Estimates from a network trained on simulations for real and hypothetical materials (not simulated directly).

crystalline AlMo on amorphous HfO2 with 2 O/nm² between them by ML-DFT (r2SCAN) (remark: a learned potential made the glass) -> rigid work of separation 2.73 J/m2
β-Al₁.₂₅In₀.₂₅Ga₀.₅O₃/β-AlGa₀.₅In₀.₅O₃ (substrate: β-Ga₂O₃(001)) by an ML model of a dielectric-dependent hybrid+SOC (remark: this method failed a lab check) -> VBM of the first layer relative to the second layer -0.27 eV
Cu6GeWS8 (space group P-4m2), (001) surface by ML-DFT (r2SCAN) -> surface energy σ 0.42 J/m2
Cd₀.₆₈₇₅Zn₀.₃₁₂₅Se/Ga₀.₇₅In₀.₂₅As (substrate: InP(001)) by ML-HSE06+SOC (remark: this method failed a lab check) -> VBM of the first layer relative to the second layer -0.86 eV
a-Bi₀.₆Sr₀.₄O₁.₃/4H-SiC interface by ML-r2SCAN with hybrid band edges (remark: a learned potential made the glass; this method failed a lab check) -> conduction band offset (insulator relative to the semiconductor) -0.69 eV
chalcopyrite magnesium germanium phosphide (101) on top of orthorhombic Ba₂ZnAs₂ (010) by ML-r2SCAN+rVV10 with HSE06 band edges -> VBM of the film relative to the substrate -0.70 eV
Lu₂Co₂Al (space group #71) by ML-DFT (r2SCAN) -> predicted band gap 0.00 eV
(011̄1) V₇Al₈N₁₆ surface (space group #164) by ML-DFT (r2SCAN) -> surface energy σ 2.28 J/m2